Estimates, from a fitted model

For each compound: ML-estimated formation enthalpy [eV/atom]; ML-estimated Young's modulus [GPa]; ML-estimated melting point [kelvin]; ML-estimated Debye temperature [kelvins]; ML-estimated highest zone-centre phonon frequency [THz]
C6I4O2 is 0.03, 15.6, 667, 155, 54.5
LiBH2O3 is -1.95, 45.8, 630, 462, 92.7
Co₂Te (#140) is -0.06, 85, 1231, 249, 8.10
CCr₂ is -0.16, 334, 1942, 662, 19.4
GeC is 0.12, 368, 2030, 741, 23.1
TiPd5 (P6/mmm) is -0.41, 194, 1620, 318, 7.20
Sr₃As₂ is -1.24, 50, 1797, 228, 5.34
CsAg9Te5 is -0.25, 32.7, 1101, 138, 5.15